ML estimates (not first-principles results).

## GeO2 (10-2) surface (P21/c)
ML-r2SCAN results
E_surf: 1.3 J m⁻²

## yttrium dodecaboride on O-terminated diamond(110)
ML-r2SCAN results
specific interfacial energy: -3.2 J m⁻²

## interface between iron(110) and tungsten trioxide (010)
ML-r2SCAN+rVV10 with HSE06 band edges results
n-type barrier height: -0.1 eV

## amorphous Se-Sb-S (11 at.% Sb and 7 at.% S, balance Se)
ML-HSE06 results
remark: a learned potential made the glass
estimated E_gap (excl. tail states): 1.9 eV

## AlF3 (R-3c), interstitial Al
ML-DD-RSH-CAM results
remark: further charges may be stable
acceptor level (0/-) above E_v: 9.3 eV

## cubic potassium manganese fluoride (100)/cubic calcium sulfide (100) junction
ML-r2SCAN+rVV10 with HSE06 band edges results
valence-band edge of the film above that of the substrate: -1.3 eV

## BLi3O14V2W2 (C2)
ML-HSE06 results
estimated band gap: 4.4 eV

## amorphous Hf-doped SiO2 (15 cation % Hf)
ML-r2SCAN with HSE06's shift results
remark: a learned potential made the glass; this method failed a lab check
estimated Tauc gap: 6.5 eV

## Li2MoSe4 (Pnma), (001) surface
an ML model of the study of adsorption in HSE06 (starting from r2SCAN's structures) results
oxygen adsorption energy calculated with the HSE06 hybrid functional: 1.9 eV

## amorphous Zr-C-Fe (45 at.% C and 9 at.% Fe, balance Zr)
ML-r2SCAN results
remark: a learned potential made the glass
formation energy E_f: -0.4 eV per atom

## BeLiO4P (Cm)
ML-r2SCAN results
static dielectric constant ε_0: 5.3

## AlF12NaSn2 (P-1)
ML-r2SCAN results
r2SCAN electronic dielectric constant: 2.0

## P63/mmc Nb4AlC3(0001) on R-3c NdAlO3(10-14), fit 3
ML-r2SCAN+rVV10 results
remark: this method failed a lab check
ideal work of separation (W_sep): 2.0 J m⁻²

## orthorhombic dicobalt silicide (101) deposited on monoclinic lanthanum niobate (010)
ML-r2SCAN+rVV10 with HSE06 band edges results
remark: this method failed a lab check
n-type barrier height: 1.0 eV

## AgAlCdTe3 (Cm)
ML-r2SCAN+rVV10 results
hole effective mass: 0.5 m_0

## ScCoAu (Cmcm)
ML-r2SCAN+rVV10 results
bulk modulus B: 126 GPa

## Bi3Sn3W23 (001) surface (P4/nmm)
ML-r2SCAN+rVV10 results
E_surf: 0.2 J m⁻²

## interface of GaSb0.0625As0.9375 with Hg0.0625Zn0.9375Se0.875Te0.125 on a (001) GaAs substrate
ML-HSE06 + SOC results
remark: this method failed a lab check
conduction-band edge of the second layer above that of the first layer: 0.1 eV

## Ag18Ba3Ir4Pt8 (I-42m)
ML-r2SCAN results
plasma frequency: 2.7 eV

## Y2MgSe4 (Fd-3m), Se vacancy
ML-DD-RSH-CAM results
remark: further charges may be stable
donor level (+/0) above E_v: 2.5 eV

## monolayer ZrS3 on Rh(111)
ML-r2SCAN+rVV10 with HSE06 band edges results
remark: this method failed a lab check
n-type barrier height: 0.3 eV

## interface between lithium(110) and zinc tungstate (010)
ML-r2SCAN+rVV10 with HSE06 band edges results
n-type barrier height: 0.3 eV

## GaTi2 (Fm-3m)
ML-r2SCAN results
plasma frequency: 3.4 eV

## LaTeF (P4/nmm)
ML-r2SCAN results
electron effective mass: 0.4 m_0